Values estimated by a neural network for possibly hypothetical materials (not simulated directly):

ML-r2SCAN+U gives tetragonal SnCrSbO6 (P4_2nm) a vibrational free energy (600 K) of -17 meV/atom.
ML-r²SCAN gives triclinic Y14B3Au4 (P1) a vibrational free energy (600 K) of -195 meV/atom.
ML-r2SCAN+U gives rhombohedral NiPbF6 (R-3) a vibrational free energy (600 K) of -99 meV/atom.
ML-r²SCAN predicts that monoclinic BiIn3O6 (P2/c) has a vibrational free energy (600 K) of -84 meV/atom.
ML-r2SCAN+rVV10 gives Sr5Te4S (I4/mmm) a vibrational free energy (600 K) of -223 meV/atom.
ML-r2SCAN+rVV10 gives rhombohedral AcMg3P3 (R-3) a vibrational free energy (600 K) of -117 meV/atom.
ML-r²SCAN predicts that orthorhombic LiZnSb (Pnma) has a vibrational free energy (600 K) of -179 meV/atom.
ML-r²SCAN gives Bi2InO4F (I-4m2) a vibrational free energy (600 K) of -105 meV/atom.
ML-r2SCAN+rVV10 gives orthorhombic KCuPt6O10 (Pbcm) a vibrational free energy (600 K) of -57 meV/atom.
ML-r²SCAN predicts that rhombohedral KIO3 (R3m) has a vibrational free energy (600 K) of -121 meV/atom.
ML-r2SCAN+U gives monoclinic Ba2W6O13 (C2/m) a vibrational free energy (600 K) of -58 meV/atom.
ML-r²SCAN predicts that YbMgIrH4 (P213) has a vibrational free energy (600 K) of 14 meV/atom.
ML-r²SCAN gives monoclinic K3Li2IO6 (C2/m) a vibrational free energy (600 K) of -64 meV/atom.
ML-r²SCAN predicts that TlTiO3F (C2/m) has a vibrational free energy (600 K) of -74 meV/atom.
ML-r2SCAN+U predicts that trigonal SrZnNiTi3O9 (P3) has a vibrational free energy (600 K) of -43 meV/atom.
ML-r²SCAN gives orthorhombic TaVP (Pnma) a vibrational free energy (600 K) of -99 meV/atom.
ML-r²SCAN gives monoclinic Zn2GeRh4O9 (P2_1/c) a vibrational free energy (600 K) of -33 meV/atom.
ML-r²SCAN predicts that triclinic GaHF4 (P-1) has a vibrational free energy (600 K) of -15 meV/atom.
ML-r2SCAN+U predicts that monoclinic HfGaSbO6 (C2/c) has a vibrational free energy (600 K) of -31 meV/atom.
ML-r²SCAN gives rhombohedral Ga3ScO6 (R-3) a vibrational free energy (600 K) of -29 meV/atom.
ML-r2SCAN+rVV10 gives tetragonal Na2(BH4)Cl (I4_1/a) a vibrational free energy (600 K) of 42 meV/atom.
ML-r2SCAN+U predicts that monoclinic CoFe4Ru8 (C2/m) has a vibrational free energy (600 K) of -129 meV/atom.
ML-r2SCAN+rVV10 gives Zr4Hg12Te7SCl24 (P-3m1) a vibrational free energy (600 K) of -222 meV/atom.
ML-r²SCAN predicts that AgVS3 (Cmcm) has a vibrational free energy (600 K) of -126 meV/atom.
ML-r2SCAN+rVV10 predicts that rhombohedral Ga7S10 (R32) has a vibrational free energy (600 K) of -117 meV/atom.
ML-r²SCAN predicts that hexagonal GeFeBi (P-62m) has a vibrational free energy (600 K) of -209 meV/atom.
ML-r2SCAN+rVV10 gives NaGdTe4 (P4/nbm) a vibrational free energy (600 K) of -234 meV/atom.
ML-r2SCAN+rVV10 gives hexagonal BiSCl (P6_3mc) a vibrational free energy (600 K) of -193 meV/atom.
ML-r²SCAN gives rhombohedral Li15V2Sn4Pd24 (R-3m) a vibrational free energy (600 K) of -146 meV/atom.
ML-r²SCAN predicts that triclinic SrTi4O8 (P-1) has a vibrational free energy (600 K) of -38 meV/atom.
ML-r²SCAN predicts that tetragonal NaCa4Ge4N8F (P4nc) has a vibrational free energy (600 K) of -49 meV/atom.
ML-r²SCAN gives tetragonal BaCaZr8P12O48 (P-4) a vibrational free energy (600 K) of -8 meV/atom.